Estimated by a model fitted to DFT

* WSe2 [P63/mmc], migration of interstitial Ru, bulk 2H, charge +2: ML-predicted r2SCAN diffusion barrier 1.39 eV
* Ga2O3 [C2/m], Ga-site La with an adjacent Ga vacancy in charge state -3, β-phase: estimated r2SCAN migration enthalpy 2.45 eV
* GaN [P63mc], interstitial zirconium diffusion, wurtzite, charge +2: ML-HSE06 kinetic barrier to long-range diffusion 1.86 eV
* SnO [P4/nmm], Ta migration by the interstitial mechanism, tetragonal, charge +2: surrogate HSE06 long-range migration barrier 1.19 eV
* bixbyite Sc2O3, -1 state of diffusing B interstitials: ML-r2SCAN migration barrier 1.96 eV
* zinc-blende BAs, interstitially diffusing Zr in the +1 charge state: ML-r2SCAN migration energy 2.87 eV
* zircon, ZrSiO4, +2 state of Pt in interstitial configuration: ML-estimated HSE06 migration barrier 1.13 eV
* bulk 2H-MoS2 [No. 194], interstitial vanadium diffusion, charge state +2: ML-HSE migration barrier 1.43 eV
* In2O3 [Ia-3], +2 state of the interstitial Cr atom, bixbyite: ML-HSE06 migration barrier 1.13 eV
* InGaAs2, F_As–V_As complex [+1], ordered zinc-blende: ML-estimated r2SCAN rate-limiting migration barrier 2.31 eV
* TaN [P-6m2], K_Ta-V_Ta pair, WC-type: ML-predicted r2SCAN kinetic barrier to long-range diffusion 4.23 eV
* 3C-SiC, S in interstitial configuration [-2]: surrogate r2SCAN migration enthalpy 1.81 eV
* ZnO [P63mc], interstitial Ni in charge state +1, wurtzite: ML-estimated HSE06 rate-limiting migration barrier 0.42 eV
* Y3Al5O12 [Ia-3d], diffusing Hf interstitials [+2], garnet: ML-r2SCAN hopping barrier for long-range diffusion 1.4 eV
* zinc-blende ZnS, -2 state of substitutional Be on the Zn sublattice diffusing with a Zn vacancy: surrogate r2SCAN migration barrier 1.53 eV
* tetragonal ZrO2 [P4_2/nmc, #137], interstitial vanadium diffusion, +3 charge state: surrogate hybrid DFT (HSE06) migration barrier 2.14 eV
* fcc Pt, Zr_Pt + V_Pt complex: ML-r2SCAN migration barrier 1.62 eV
* NiSi [Pnma], Si-site Ru with an adjacent Si vacancy, orthorhombic: ML-r2SCAN migration enthalpy 1.85 eV
* Al2O3 [C2/m], C migration by the interstitial mechanism, θ-phase, charge 0: ML-predicted r2SCAN migration barrier 1.42 eV
* YOF [R-3m], diffusing Br interstitials, q = +1, rhombohedral: estimated HSE06 long-range migration barrier 1.32 eV
* CdTe, Sb on interstitial sites with charge +3, zinc-blende: estimated r2SCAN kinetic barrier to long-range diffusion 0.96 eV
* Y2O3 [Ia-3], Ba(Y) diffusing via V(Y) in charge state -4, bixbyite: surrogate r2SCAN kinetic barrier to long-range diffusion 2.7 eV
* monoclinic HfO2, diffusing Fe interstitials in the 0 charge state: ML-r2SCAN kinetic barrier to long-range diffusion 2.33 eV
* SiO2 [P3221], +1 state of vacancy-mediated I_O (V_O partner), α-quartz: estimated HSE06 migration enthalpy 5.04 eV